Properties predicted by machine learning for known or invented materials (not calculations).

## Ga0.75Al0.25As/GaP0.8125As0.1875 heterojunction on InP(001)
ML-HSE06 + spin-orbit coupling results
remark: this method failed a lab check
band offset VBM(Al0.25Ga0.75As) − VBM(GaAs0.1875P0.8125): 0.02 eV

## Zn0.9375Mg0.0625O/Ga0.0625Al0.9375N heterojunction on In0.125Ga0.875N(10−10)
ML-HSE06 + spin-orbit coupling results
remark: this method failed a lab check
band offset VBM(Mg0.0625Zn0.9375O) − VBM(Al0.9375Ga0.0625N): 0.46 eV

## Al0.25In0.75As/InP0.375As0.625 heterojunction on InP(001)
ML-HSE06 + spin-orbit coupling results
remark: this method failed a lab check
band offset VBM(In0.75Al0.25As) − VBM(InAs0.625P0.375): -0.01 eV

## Al0.875Ga0.125P0.6875Sb0.3125/Al0.5Ga0.5As0.0625P0.9375 heterojunction on GaAs(001)
ML-HSE06 + spin-orbit coupling results
remark: this method failed a lab check
band offset VBM(Al0.875Ga0.125P0.6875Sb0.3125) − VBM(Al0.5Ga0.5As0.0625P0.9375): 0.44 eV

## In0.625Al0.375As0.5Sb0.5/Al0.5Ga0.5As0.0625Sb0.9375 heterojunction on In0.875Al0.125As(001)
ML-HSE06 + spin-orbit coupling results
remark: this method failed a lab check
band offset VBM(In0.625Al0.375As0.5Sb0.5) − VBM(Al0.5Ga0.5As0.0625Sb0.9375): -0.15 eV

## Ga0.25In0.75As/InSb0.4375P0.5625 heterojunction on GaAs(001)
ML-HSE06 + spin-orbit coupling results
remark: this method failed a lab check
band offset VBM(In0.75Ga0.25As) − VBM(InP0.5625Sb0.4375): -0.43 eV

## Mg0.9375Cd0.0625S/Al0.625Ga0.375As0.875Sb0.125 heterojunction on Ge(110)
ML-HSE06 + spin-orbit coupling results
remark: this method failed a lab check
band offset VBM(Cd0.0625Mg0.9375S) − VBM(Al0.625Ga0.375As0.875Sb0.125): -2.49 eV

## Sn/Sn0.0625Si0.9375 heterojunction on Si(001)
ML-HSE06 + spin-orbit coupling results
remark: this method failed a lab check
band offset VBM(Sn) − VBM(Si0.9375Sn0.0625): 0.90 eV